LuAl3SiO8 [P21/c] | ML-r2SCAN | Debye velocity 4.75 km s⁻¹
tetragonal Pt₄CoY₂Ge₃ [P4̄m2, tetragonal] | ML-r2SCAN | N(EF) including spin-orbit coupling 0.511 per eV per atom
Ba2IrC [Immm] | ML-r2SCAN+rVV10 | ωp,min 1.56 eV
orthorhombic ordered CuSbTeSe₀.₇₅S₀.₂₅ [I2₁2₁2₁, orthorhombic] | ML-r2SCAN+rVV10 | vibrational Helmholtz energy A_vib at 200 K -11.6 meV/atom
tetragonal Au₆Ir₂La₉Cl₄F₃ [P4/mmm, tetragonal] | ML-r2SCAN | resistivity × MFP along the best axis 23.1 ×10⁻¹⁶ Ω m²
cubic CuZn₆Ca₁₂ [Im3̄, cubic] | ML-r2SCAN | reflectance trough wavelength 537 nm
rhombohedral TaPb₂Te₂ [R3m, rhombohedral] | ML-r2SCAN+rVV10 | magnetization M 0.000 μB per atom
monoclinic RuAsSe [P2₁/c, monoclinic] | ML-r2SCAN+SOC | SOC-induced conduction-band spin splitting 0.0 meV
rhombohedral AlInBa₃O₆ [R3̄c, rhombohedral] | ML-r2SCAN | polaron binding energy E_pol (electron) 112 meV
orthorhombic Ni₂CoTc [Cmcm, orthorhombic] | ML-r2SCAN | resistivity × MFP, worst axis 18.5 ×10⁻¹⁶ Ω m²
Nb₅B₆(010) [Cmmm] on ZrO₂(101) [P4₂/nmc] | ML-r2SCAN+rVV10 with HSE06 band edges (remark: this method failed a lab check) | hole barrier height 4.23 eV
SrVAgAu11 [Cmmm] | ML-r2SCAN | N(EF) including spin-orbit coupling 0.373 per eV per atom